Machine-learning estimates, not calculations

Within ML-estimated r2SCAN+rVV10, a Pd<sub>2</sub>Si(10-10)/RbAlF<sub>4</sub>(100) stack (remark: this method failed a lab check: work of separation) is found to have a work of separation of 0.4 J/m^2.

a Ta<sub>4</sub>AlC<sub>3</sub>(0001)/hexagonal GaN(0001)B stack was studied in ML-estimated r2SCAN+rVV10 (remark: this method failed a lab check: work of separation), where its work of separation equals 4.1 J/m^2.

a TiSe(10-10)/In(001) stack was studied in ML-estimated r2SCAN+rVV10, where its work of separation equals 0.92 J/m^2.

Fm-3m K2O(111) on P42/mnm TiO2(100) was studied in ML-estimated r2SCAN+rVV10, where its work of separation equals 0.54 J/m^2.